Estimates, from a fitted model

For each compound: ML-estimated shear modulus [GPa]; ML-estimated formation energy [eV/atom]; ML-estimated bulk modulus [GPa]; ML-estimated thermal conductivity [W m⁻¹ K⁻¹]; ML-estimated average atomic volume [Å³]
cubic zinc indium oxide ZnIn2O4 (Fd-3m) = 64 -1.9 166 10.8 12.49
strontium copper telluride SrCuTe = 29 -1.0 46.7 2.25 26.9
Zr1.54Ni2Sn1.46 intermetallic = 69 -0.65 143 10.6 17.03
Co2O3 (R-3c) = 130 -1.3 244 18.3 8.81
gadolinium zirconium oxide GdZrO2 = 80 -3.1 154 6.5 14.06
Y3NiPb9 intermetallic = 22 -0.40 57 13.2 26.9
Ti0.8142Mn0.0708Cr0.112O0.0018 (Im-3m) = 42 -0.04 115 7.8 16.32
lanthanum strontium aluminum oxide La2SrAl2O7 = 100 -3.6 160 3.87 12.10